Formula; Symmetry; Method; Total intensity of the IR-active modes [km/mol]
ZnH6CN3F3; C2/c; ML-r2SCAN+rVV10 and r2SCAN; 5819
AlBBaO4; Pccn; ML-r2SCAN meta-GGA; 5016
Cd3O6Se; P4_2/m; ML-r2SCAN meta-GGA; 6265
IrO16Sr5WY4; P2_1/c; ML-r2SCAN meta-GGA; 25194